Surrogate-model predictions

formula; symmetry; system; method; remark; result
silicon carbide (SiC); P6₃mc, No. 186; silicon-vacancy-assisted migration of silicon-site cadmium, 4H, net charge -4; ML-DFT (r2SCAN); -; migration barrier 3.45 eV
monoclinic hafnium oxide; P2₁/c, No. 14; pair made of vanadium in an interstitial position and tantalum substituting for hafnium; estimated hybrid DFT (HSE06); -; binding energy of the complex for neutral defects (positive if bound) 0.65 eV
silicon-I; -; pair made of vanadium in an interstitial position and nickel in an interstitial position; ML-estimated hybrid DFT (HSE06); shallow levels aren't counted; trap level E_t − E_v (0/+) 0.89 eV